1. monoclinic Ca₁₇Sn₆Ir₆Pd₆ (P2/m): ML-r2SCAN interband ε2 (2 eV) 14
2. orthorhombic Zn₂Ag₂Si (Cmc2₁): ML-r2SCAN interband ε2 (2 eV) 27
3. Ba2CaRuSb3 (P1): ML-r2SCAN interband ε2 (2 eV) 11
4. cubic HfV₄In (F4̄3m): ML-r2SCAN interband ε2 (2 eV) 25